Machine-learning estimates for real and hypothetical materials (not calculations):

compound & symmetry & theory & reflectance at 450 nm [%] \\
\hline
Ti₄Nb₃Rh & Pmmm & ML-DFT (r2SCAN) & 53.3 \\
Sn5GeSb4 & I4/mmm & ML-r²SCAN+rVV10 & 85.7 \\
GaTiS₂ & R3 & ML-r²SCAN+rVV10 & 35.9 \\
Mg₉In₂Hf & P4/mmm & ML-DFT (r2SCAN) & 73.8 \\
VZn₃Ni₆Ir₁₈Pt₄ & R3 & ML-DFT (r2SCAN) & 69.3 \\
Ba₂Ca & P3̄m1 & ML-DFT (r2SCAN) & 49.8 \\
AgSb₂ & I4/mmm & ML-DFT (r2SCAN) & 74.7 \\
Ba₃Mg₃Pd₂Au & P4̄3n & ML-DFT (r2SCAN) & 44.5 \\
Hf₃Cr₂Ga₆ & Pmmn & ML-DFT (r2SCAN) & 50.2 \\
CaRuAl & P2₁3 & ML-DFT (r2SCAN) & 51.6 \\
ZnIn₂Ga₈ & P4/mmm & ML-DFT (r2SCAN) & 86.7 \\
Sc4Ni3Ca & Pmm2 & ML-DFT (r2SCAN) & 48.1 \\
Y₃Mn₆Al₄Sn₃SbAu & P2/m & ML-DFT (r2SCAN) & 47.5 \\
Ca₂NiRh₂ & Immm & ML-DFT (r2SCAN) & 51.9 \\
YCuGa & Pnma & ML-DFT (r2SCAN) & 39.3 \\
Nd₂DyHf₂Hg₃Ir₂ & P4/nmm & ML-DFT (r2SCAN) & 46.2 \\
Ta₆CrAl & Pm3̄ & ML-DFT (r2SCAN) & 58.2 \\
Ba₂Mg₅Cu₂Sn₂Rh₄ & R3̄m & ML-DFT (r2SCAN) & 49.0 \\
Y2CoTiAl4 & Amm2 & ML-DFT (r2SCAN) & 50.0 \\
Y2MgRh2 & P4/mbm & ML-DFT (r2SCAN) & 55.3 \\
Ga₁₁Sn₃Pd₄Se₃ & Pmm2 & ML-DFT (r2SCAN) & 58.7 \\
Hf₂Ti₂BeV₂Cu₇Au₂ & P4mm & ML-DFT (r2SCAN) & 51.1 \\
Hf₂CrSi₂ & P4/mbm & ML-DFT (r2SCAN) & 48.2 \\
Te₂Au₄Cu₃Ge & P4̄m2 & ML-DFT (r2SCAN) & 50.9 \\
RhGaSb & F4̄3m & ML-DFT (r2SCAN) & 52.3 \\
ScHf & Pbam & ML-DFT (r2SCAN) & 54.4 \\
Mn₂Pd₃Co & Cmmm & ML-DFT (r2SCAN) & 58.8 \\
Ca₃Ir₃Sb & Cmcm & ML-DFT (r2SCAN) & 44.4 \\
Hf₃Ru₂Cu & P4/mmm & ML-DFT (r2SCAN) & 42.8 \\
MgGaAl₂ & P4/mmm & ML-DFT (r2SCAN) & 88.4 \\
Fe₆PdGe & R3̄m & ML-DFT (r2SCAN) & 51.3 \\
YCr₃Ga₂ & Immm & ML-DFT (r2SCAN) & 49.6 \\